Surrogate-model predictions

The Cu-Se pair (Cu_i–Se_O) in zinc monoxide was studied in estimated HSE06, where its binding energy Eb (energy released on pairing) for Se_O (q = 0) + Cu_i (q = +2) -> (Se_O-Cu_i) (q = +2) equals 0.26 eV.
Within surrogate HSE06, the Li-Lu pair (Li_i–Lu_Ge) in germanium is found to have a binding energy Eb (energy released on pairing) for neutral pair from neutral constituents of 1.24 eV.
Within ML-HSE06, the O-Br pair (O_i–Br_Ge) in zinc-blende Si0.5Ge0.5 (atomically ordered alloy) is found to have a binding energy Eb (energy released on pairing) for Br_Ge (q = -1) + O_i (q = 0) -> (Br_Ge-O_i) (q = -1) of 0.55 eV.
The Y-Nb pair (Y_Mg–Nb_Mg) in magnesium monoxide was studied in ML-predicted HSE06, where its binding energy Eb (energy released on pairing) for Nb_Mg (q = +2) + Y_Mg (q = +1) -> (Nb_Mg-Y_Mg) (q = +3) equals -0.75 eV.
Within estimated HSE06, the Si-La pair (Si_C–La_Si) in 4H-carborundum (P63mc) is found to have a binding energy Eb (energy released on pairing) for La_Si (q = -1) + Si_C (q = 0) -> (La_Si-Si_C) (q = -1) of -0.14 eV.
Within estimated HSE06, the La-Cd pair (La_Hf–Cd_Hf) in ferroelectric orthorhombic hafnium(IV) oxide is found to have a binding energy Eb (energy released on pairing) for Fermi level at the host's own trapped hole's level of 0.57 eV.
The Ga-C pair (Ga_Zr–C_Zr) in monoclinic zirconium(IV) oxide was studied in estimated HSE06, where its binding energy Eb (energy released on pairing) for C_Zr (q = 0) + Ga_Zr (q = -1) -> (C_Zr-Ga_Zr) (q = -1) equals 0.67 eV.
The N-Cd pair (N_i–Cd_Al) in aluminium nitride was studied in ML-estimated HSE06, where its binding energy Eb (energy released on pairing) for Cd_Al (q = -1) + N_i (q = +1) -> (Cd_Al-N_i) (q = 0) equals 0.9 eV.
The Au-Au pair (Au_Si–Au_Si) in elemental silicon was studied in ML-predicted HSE06, where its binding energy Eb (energy released on pairing) for Au_Si (q = -1) + Au_Si (q = -1) -> (Au_Si-Au_Si) (q = -2) equals 1.27 eV.
Within estimated HSE06, the N-Y pair (N_i–Y_Ga) in gallium mononitride is found to have a binding energy Eb (energy released on pairing) for Fermi energy at mid-gap of 0.03 eV.
Within ML-predicted HSE06, the Na-F pair (Na_i–F_O) in alpha-quartz silicon(IV) oxide (P3221) is found to have a binding energy Eb (energy released on pairing) for F_O (q = +1) + Na_i (q = +1) -> (F_O-Na_i) (q = +2) of -1.07 eV.
Within ML-estimated HSE06, the Fe-Fe pair (Fe_In–Fe_In) in bixbyite diindium trioxide is found to have a binding energy Eb (energy released on pairing) for Fermi energy at the conduction band edge of -0.1 eV.
Within surrogate HSE06, Zr on La's site next to a vacancy of La in rhombohedral LaAlO3 (R-3c) is found to have a binding energy Eb (energy released on pairing) for Zr_La (q = 0) + Va_La (q = -3) -> (Zr_La-Va_La) (q = -3) of 0.22 eV.
The N-Si pair (N_i–Si_O) in monoclinic gallium sesquioxide was studied in ML-estimated HSE06, where its binding energy Eb (energy released on pairing) for Si_O (q = 0) + N_i (q = 0) -> (Si_O-N_i) (q = 0) equals 1.59 eV.
The F-Cl pair (F_i–Cl_P) in indium monophosphide was studied in estimated HSE06, where its binding energy Eb (energy released on pairing) for Cl_P (q = +2) + F_i (q = -1) -> (Cl_P-F_i) (q = +1) equals 1.07 eV.
The Cl-O pair (Cl_i–O_C) in diamond (carbon) was studied in estimated HSE06, where its binding energy Eb (energy released on pairing) for O_C (q = 0) + Cl_i (q = +1) -> (O_C-Cl_i) (q = +1) equals 3.76 eV.
The Na-Ge pair (Na_i–Ge_Si) in beta-trisilicon tetranitride was studied in ML-predicted HSE06, where its binding energy Eb (energy released on pairing) for Fermi energy at the valence band edge equals 0.1 eV.
Within ML-HSE06, the In-F pair (In_B–F_N) in zinc-blende boron nitride is found to have a binding energy Eb (energy released on pairing) for neutral pair from neutral constituents of 2.25 eV.
The Sc-O pair (Sc_Ga–O_Zn) in indium gallium zinc oxide (P2/m) (atomically ordered alloy) was studied in surrogate HSE06, where its binding energy Eb (energy released on pairing) for O_Zn (q = +2) + Sc_Ga (q = 0) -> (O_Zn-Sc_Ga) (q = +2) equals 0.36 eV.
Within ML-HSE06, the vacancy-K pair (Va_F–K_Ca) in α-calcium difluoride is found to have a binding energy Eb (energy released on pairing) for K_Ca (q = -1) + Va_F (q = +1) -> (K_Ca-Va_F) (q = 0) of 0.89 eV.
Within surrogate HSE06, the Cr-P pair (Cr_i–P_S) in 2H-moly disulfide (P63/mmc) is found to have a binding energy Eb (energy released on pairing) for neutral pair from neutral constituents of 1.83 eV.
Ge on Al's site next to interstitial vanadium (V, which isn't a vacancy) in α-Al2O3 (R-3c) was studied in ML-estimated HSE06, where its binding energy Eb (energy released on pairing) for Ge_Al (q = -1) + vanadium_i (q = +1) -> (Ge_Al-vanadium_i) (q = 0) equals 1.75 eV.
The Ta-Sr pair (Ta_Zn–Sr_Zn) in zinc monoselenide was studied in estimated HSE06, where its binding energy Eb (energy released on pairing) for Sr_Zn (q = 0) + Ta_Zn (q = -1) -> (Sr_Zn-Ta_Zn) (q = -1) equals 0.06 eV.
A vacancy of Si next to interstitial C in HfSiO4 (I41/amd) was studied in surrogate HSE06, where its binding energy Eb (energy released on pairing) for Va_Si (q = 0) + C_i (q = +4) -> (Va_Si-C_i) (q = +4) equals 3.93 eV.
Within ML-HSE06, the H-P pair (H_i–P_O) in ordered Hf0.5Zr0.5O2 (Pc) (atomically ordered alloy) is found to have a binding energy Eb (energy released on pairing) for P_O (q = -1) + H_i (q = +1) -> (P_O-H_i) (q = 0) of 0.85 eV.